None of the values below was calculated or measured; each is a machine-learned estimate of what the named method would yield. Some random noise has been added.

When Rh(111) in contact with SiO2(111) (α-cristobalite type) across an interface containing 1/2 ML of H (remark: this method failed a lab check: a work of adhesion's change between two substrates) is treated with ML-estimated r²SCAN+rVV10, the work of separation (relaxed separated slabs minus the joined interface, per unit area, with the impurity on its preferred side) is about 0.88 J m-2.
Note that the ML-estimated r2SCAN work of separation (relaxed separated slabs minus the joined interface, per unit area, with the impurity on its preferred side) for CuAu(101) on Co2Si-type Ni2Si(210) with F at 0.83 monolayer coverage trapped beneath the film (remark: not checked against measurements) is about 0.1 J m-2.
Going by ML-estimated r2SCAN, the work of adhesion (energy per area to part the interface into relaxed surfaces, leaving the impurity where the energy is lower) for Pb(001) in contact with molybdenum disilicide-type WSi2(110) across an interface containing an amount of S equivalent to 1.58 ML (remark: not checked against measurements) should be about 0.5 J m-2.
[ML-estimated r2SCAN] The relaxed work of separation for Rh(111) deposited over O at 8.1 atoms per nm² on β-YF3-type YF3(010) (remark: not checked against measurements) is 0.15 J m-2.
The ML-estimated r2SCAN result for the relaxed work of adhesion of Mo(110) in contact with matlockite-type LaOCl(001) across an interface containing S impurities at 8.3e14 cm⁻² (remark: not checked against measurements) is 0.05 J m-2.
If ML-estimated r2SCAN is used for Rh(111) on Ga2O3(010) (β-gallia type) with C at 1/2 monolayer coverage trapped beneath the film (remark: not checked against measurements), the resulting relaxed work of separation is 1.4 J m-2.
The value we adopt for the ML-estimated r²SCAN+rVV10 relaxed work of separation (impurity left on the energetically preferred surface) of Cr(110) on CrB-type NbB(111) with Mn impurities at 4.9e14 cm⁻² between them (remark: this method has passed no lab check, and failed one on pairs that react) is 4.41 J m-2.
Using ML-estimated r2SCAN, we find that the work of adhesion (energy per area to part the interface into relaxed surfaces, leaving the impurity where the energy is lower) for Al(111) in contact with calcium hexaboride-type LaB6(111) across an interface containing F impurities at 4.5e14 cm⁻² (remark: not checked against measurements) is about 0.3 J m-2.
When a layer of Ru(0001) on a substrate of baryte-type BaSO4(100) with 9.1 atoms/nm² of Mn sandwiched between them (remark: this method failed a lab check: a work of adhesion's change between two substrates) is treated with ML-estimated r²SCAN+rVV10, the relaxed work of separation (impurity left on the energetically preferred surface) is about 1.1 J m-2.
System: the Mo(110)-on-BaO-terminated cubic perovskite-type BaTiO3(001) interface carrying 4.7e14 Mn atoms per square centimetre (remark: this method failed a lab check: a work of adhesion's change between two substrates); functional: ML-estimated r²SCAN+rVV10; relaxed work of separation (impurity left on the energetically preferred surface): 1.8 J m-2.
For the separation energy per unit area (after relaxation, impurity kept on the side that minimizes the energy) of Ru(0001) on litharge-type PbO(001) with C at a dose of 1.1e15 cm^-2 trapped beneath the film (remark: not checked against measurements), ML-estimated r2SCAN yields about 0.02 J m-2.
Question: For Al2O3(0001) (corundum type) coated with Zn(0001), with a sheet density of 1.2e15 Cl atoms per cm² at the boundary (remark: not checked against measurements), what is the relaxed separation work (lower of the values for leaving the impurity on the film or on the substrate) in ML-estimated r2SCAN? Answer: 0.6 J m-2.
